Wherever a method is named below, the value is a machine-learned estimate of what it would give, not a calculation or measurement. Some random noise has been added.

For reference, the estimated DFT (r2SCAN) relaxed separation work (lower of the values for leaving the impurity on the film or on the substrate) for the rhodium(111)-on-Ti-terminated titanium silicon carbide (0001) interface carrying 12.3 atoms of hydrogen per square nanometre (remark: not checked against measurements) is about 2.7 J/m^2.
In estimated DFT (r2SCAN), the dopant segregation energy associated with magnesium on a host lattice site at the interface between a-Ta₀.₇Ga₀.₃O₂.₂ and silicon(001) (remark: an idealized interface; a learned potential made the glass) is -2.89 eV.
Within the estimated DFT (r2SCAN) approximation, the work of separation (relaxed separated slabs minus the joined interface, per unit area, with the impurity on its preferred side) for the nickel(001)-on-zinc blende-type silicon carbide (110) interface carrying an amount of fluorine equivalent to 3/4 ML (remark: not checked against measurements) takes the value 0.1 J/m^2.
The E_bind for neutral pair from neutral constituents (positive if bound) obtained with estimated hybrid DFT (HSE06) for a pair made of substitutional In and a B interstitial defect in diamond-cubic germanium (Fd-3m) is 0.90 eV.
For reference, the estimated DFT (r2SCAN) interfacial segregation energy (energy at the preferred interface site, taking the semiconductor interior as zero) for the nitrogen interstitial at the boundary between SiGe(110) and a film of gadolinium monosilicide (remark: an idealized interface) is -4.7 eV.
The predicted pairing energy for neutral defects (energy released on pairing) for N on O's site next to interstitial Zr in MgO (Fm-3m), using estimated hybrid DFT (HSE06), is about 5.3 eV.
Entry for a film of osmium(0001) on rutile-type germanium dioxide (110) with 9.8 atoms of hydrogen per square nanometre at the interface (remark: this method failed a lab check: a work of adhesion's change between two substrates): estimated r²SCAN+rVV10 relaxed separation work (lower of the values for leaving the impurity on the film or on the substrate) = 0.32 J/m^2.
For reference, the estimated hybrid DFT (HSE06) pair binding energy (> 0 is attractive) for neutral defects for a pair made of a La-for-Ti substitution and a Si-for-O substitution (LaTi–SiO) in antiferrodistortive SrTiO3 is 1.7 eV.
As for the tin(100)/zinc tungstate (010) boundary decorated with 0.60 ML of boron (remark: not checked against measurements), the impurity-modified work of separation with estimated DFT (r2SCAN) comes out at 0.6 J/m^2.
The pairing energy for neutral pair from neutral constituents (positive means attraction) that estimated hybrid DFT (HSE06) assigns to a defect pair of a Ta-on-Hf substitution and a Na interstitial defect (Ta_Hf–Na_i) in HfO2 (No. 29) is 0.99 eV.
For tin(100) deposited over 13.6 atoms of zirconium per square nanometre on zirconium silicate (101) (remark: not checked against measurements), estimated DFT (r2SCAN) gives the work of adhesion (energy per area to part the interface into relaxed surfaces, leaving the impurity where the energy is lower) as 1.80 J/m^2.
Evaluating the solute segregation energy (energy with the dopant at its preferred interface site less that with it in the semiconductor) for an interstitial zirconium atom placed at the a-SrO-on-SiGe(001) interface (remark: an idealized interface; a learned potential made the glass) with estimated DFT (r2SCAN) gives about -3.4 eV.
The estimated DFT (r2SCAN) prediction for the relaxed work of separation (cost per unit area of detaching the film, with the impurity on the more favourable face) of the silver(111)/tungsten disilicide (001) junction incorporating nitrogen at an areal density of 12.2 nm^-2 (remark: not checked against measurements) is 0.9 J/m^2.
Estimated DFT (r2SCAN) | the thallium(0001)/titanium carbide (001) junction incorporating 13.4 atoms/nm² of carbon (remark: not checked against measurements) | relaxed work of separation (cost per unit area of detaching the film, with the impurity on the more favourable face) | 1.2 J/m^2
Applied to the iron-sulfur pair (Fe$_{i}$–S$_{i}$) in Ge, estimated hybrid DFT (HSE06) gives the pair binding energy (positive if bound) for neutral pair from neutral constituents as about 1.19 eV.
Estimated best-site segregation energy for the Ni_i defect placed at the Mo₃Ge (A15)-on-silicon(110) interface (remark: an idealized interface) (estimated DFT (r2SCAN)): -1.59 eV.
For a Pt dopant on a Ge site complexed with Mn in an interstitial position in zinc-blende SiGe (modeled as an ordered alloy), the binding energy (neutral pair from neutral constituents, > 0 is attractive) expected from estimated hybrid DFT (HSE06) is 1.75 eV.
